Estimated by a model fitted to DFT

At the surrogate r2SCAN+rVV10 level, a film of Mg(10-10) [P6_3/mmc] on Ca3SnO(110) [Pm-3m] (remark: this method failed a lab check: work of separation) shows a W_sep of 0.8 J m⁻². At the surrogate r2SCAN+rVV10 level, a film of TaB2(0001) [P6/mmm] on SrMg2As2(10-11) [P-3m1] (remark: this method failed a lab check: work of separation) shows a W_sep of 1.6 J m⁻². According to surrogate r2SCAN+rVV10, a film of RuB2(001) [Pmmn] on Hf3AlN(001) [Cmcm] has a W_sep of 4 J m⁻². At the surrogate r2SCAN+rVV10 level, C2/m Nb2Se(100) on P-3m1 TiTe2(0001) shows a W_sep of 0.8 J m⁻². According to surrogate r2SCAN+rVV10, a film of TiSe2(0001) [P-3m1] on TaSb2(10-1) [C2/m] has a W_sep of 0.4 J m⁻². According to surrogate r2SCAN+rVV10, a film of Ge2ON2(010) [Cmc2_1] on K2Pt(111) [Fm-3m] has a W_sep of 1.4 J m⁻². At the surrogate r2SCAN+rVV10 level, a film of Ta3B2(110) [P4/mbm] on GaP(110) [F-43m] (remark: this method failed a lab check: work of separation) shows a W_sep of 2.9 J m⁻². According to surrogate r2SCAN+rVV10, Fm-3m NaF(100) on I4/mcm RbN3(101) has a W_sep of 0.2 J m⁻². According to surrogate r2SCAN+rVV10, P4/mbm Mo3B2(201) on P63/mmc WSe2(0001) (remark: this method failed a lab check: work of separation) has a W_sep of 0.9 J m⁻². According to surrogate r2SCAN+rVV10, a film of MnAl(001) [P4/mmm] on LuS(100) [Fm-3m] has a W_sep of 2 J m⁻². According to surrogate r2SCAN+rVV10, a film of CsPbCl3(100) [Pm-3m] on AlInN2(100) [Pmc2_1] [wurtzite (11-20)] has a W_sep of 1.3 J m⁻². At the surrogate r2SCAN+rVV10 level, Pm-3m ErMg(111) on Cmce Ga(100) shows a W_sep of 2.6 J m⁻². At the surrogate r2SCAN+rVV10 level, Ir(001) on SiC(11−20) (4H structure) (remark: this method failed its lab check) shows a W_sep of 4.2 J m⁻². According to surrogate r2SCAN+rVV10, Nb(110) on K-terminated KMgF3(001) (cubic perovskite type) (remark: this method failed a lab check: a work of adhesion's change between two substrates) has a W_sep of 0.3 J m⁻². At the surrogate r2SCAN+rVV10 level, a film of TaAs(001) [I4_1md] on GeTe(11-20) [R3m] (remark: this method failed a lab check: work of separation) shows a W_sep of 2.7 J m⁻². According to surrogate r2SCAN+rVV10, a film of NdPt2(111) [Fd-3m] on LiO(0001) [P6_3/mmc] (remark: this method failed a lab check: work of separation) has a W_sep of 4.2 J m⁻². At the surrogate r2SCAN+rVV10 level, a film of Mg(10-11) [P6_3/mmc] on SrHg(110) [Pm-3m] shows a W_sep of 1.3 J m⁻². At the surrogate r2SCAN+rVV10 level, a film of VN(100) [Fm-3m] on CaCl2(110) [Pnnm] (remark: this method failed a lab check: work of separation) shows a W_sep of 0.4 J m⁻². At the surrogate r2SCAN+rVV10 level, Pm-3m Sc3InN(110) on R-3m KLaO2(0001) (remark: this method failed a lab check: work of separation) shows a W_sep of 0.5 J m⁻². According to surrogate r2SCAN+rVV10, a film of CaSe(100) [Fm-3m] on SrF2(111) [Fm-3m] has a W_sep of 0.4 J m⁻². According to surrogate r2SCAN+rVV10, a film of Ru(10-11) [P6_3/mmc] on MoO2(010) [P2_1/c] has a W_sep of 2.6 J m⁻². At the surrogate r2SCAN+rVV10 level, a film of Pd(110) [Fm-3m] on Y2BiO2(001) [I4/mmm] shows a W_sep of 3.7 J m⁻². According to surrogate r2SCAN+rVV10, a film of Pd3Sn(111) [Pm-3m] on Rh(111) [Fm-3m] has a W_sep of 3.6 J m⁻². At the surrogate r2SCAN+rVV10 level, a film of NbRh3(110) [Pm-3m] on ZrW2(110) [Fd-3m] shows a W_sep of 6.1 J m⁻².